## Bi₃Te₂S₂ [C2/m, #12]
ML-r²SCAN+rVV10 results
imaginary dielectric function ε_2 (interband only) at 5 eV: 5.51

## La₃Sb₂Te [P3̄m1, #164]
ML-r²SCAN+rVV10 results
imaginary dielectric function ε_2 (interband only) at 5 eV: 9.1

## LaPdAgAu [R3m, #160]
ML-r²SCAN results
imaginary dielectric function ε_2 (interband only) at 5 eV: 6.20

## Ra6O5F [C2/m]
ML-r²SCAN results
imaginary dielectric function ε_2 (interband only) at 5 eV: 1.21